README: all listed values are machine-learned estimates of what the stated method would give and should not be cited as calculations or measurements. Some random noise has been added.

For reference, the ML-predicted DFT-HSE06 E_bind for neutral pair from neutral constituents (positive means attraction) for a complex of Nb on a lattice site and Mg on a lattice site (Nb(Ge)–Mg(Ge)) in germanium (Ge) is about 2.1 eV.
Going by ML-predicted DFT-r2SCAN, the interface segregation energy (lowest-energy interface site minus semiconductor bulk site) for the Te_Si substitutional defect at the interface between Ti2Cu3 and silicon(110) (remark: an idealized interface) should be about -1.6 eV.
Modelling cobalt(0001) on sinoite-structured disilicon dinitride oxide (110) with chlorine at 0.20 monolayer coverage where the two meet (remark: not checked against measurements) with ML-predicted DFT-r2SCAN, one finds that the film-substrate work of separation (including relaxation, with the impurity remaining on the surface where it is more stable) is 0.3 J m⁻².
Density functional theory with ML-predicted DFT-r2SCAN puts the best-site segregation energy (interface minus semiconductor interior) for the In_Si substitutional defect placed at the a-ScTaO4-on-silicon(100) interface (remark: an idealized interface; a learned potential made the glass) at -0.3 eV.
Evaluating the work of separation after relaxation for an interface holding 8.9 atoms of oxygen per square nanometre between platinum(001) and orthorhombic perovskite-structured sodium tantalate (120) (remark: this method failed a lab check: a work of adhesion's change between two substrates) with ML-predicted r2SCAN+rVV10 gives 0.9 J m⁻².
ML-predicted DFT-r2SCAN | the gold(111)/C40-structured tantalum disilicide (11-21) boundary decorated with boron at an areal density of 13.0 nm^-2 (remark: not checked against measurements) | interfacial work of separation | 1.1 J m⁻²
According to ML-predicted DFT-HSE06, the pair binding energy for ML tungsten diselenide in which the V_W defect has captured the ruthenium adatom (remark: all defects neutral) equals 5.4 eV.
Result for a Mn substitutional on Si adjacent to an O substitutional on Si (Mn_Si–O_Si) in zinc-blende Si0.5Ge0.5 (an ordered alloy), ML-predicted DFT-HSE06 level, E_bind (positive if bound) for neutral pair from neutral constituents: 1.4 eV.
Result for the vacancy-Mg pair (VIn–MgZn) in InGaZnO4 (P2/m, ordered mixed crystal), ML-predicted DFT-HSE06 level, binding energy (positive if they attract) (between neutral defects): about -0.1 eV.
Q: What is the ML-predicted r2SCAN+rVV10 relaxed separation energy per unit area for the titanium aluminide (101)/TaN-terminated ε-Fe2N-structured ditantalum nitride (11-21) boundary decorated with 3.9 nitrogen atoms per square nanometre (remark: this method has passed no lab check, and failed one on pairs that react)? A: 3.38 J m⁻².
For gallium(010) deposited over 2.0e14 nitrogen atoms per square centimetre on wurtzite-structured beryllium oxide (11-20) (remark: not checked against measurements), ML-predicted DFT-r2SCAN gives the relaxed work of separation as 0.4 J m⁻².
Entry for interstitial Ni next to interstitial Ni in diamond cubic Si (Fd-3m): ML-predicted DFT-HSE06 binding energy (neutral defects, energy released on pairing) = about 0.7 eV.
ML-predicted DFT-r2SCAN puts the interfacial dopant segregation energy for the aluminum interstitial at the buried interface of lanthanum-covered germanium(100) (remark: an idealized interface) at -3.3 eV.
Here the binding energy of the complex for neutral pair from neutral constituents (energy cost of separating the pair) for interstitial C next to interstitial H in alpha-SnO (P4/nmm) is given by ML-predicted DFT-HSE06 as 1.60 eV.
Density functional theory with ML-predicted DFT-r2SCAN puts the relaxed adhesion energy (work per area to split the interface, minimized over which surface keeps the impurity) for an overlayer of titanium nitride (001) on titanium disilicide (111) (C49 type) with aluminum at 1/4 monolayer coverage at the buried interface (remark: not checked against measurements) at about 1.1 J m⁻².
For the best-site segregation energy (interface minus semiconductor interior) for trimolybdenum silicide (A15) on SiGe(110) with the Hf_i defect at the interface (remark: an idealized interface), the ML-predicted DFT-r2SCAN value is about -2.66 eV.
As for tungsten(110) on rock salt-structured zirconium nitride (001) with 2.4e14 atoms/cm² of hydrogen trapped beneath the film (remark: this method has passed no lab check, and failed one on pairs that react), the separation energy per unit area (after relaxation, impurity kept on the side that minimizes the energy) with ML-predicted r2SCAN+rVV10 comes out at 3.2 J m⁻².
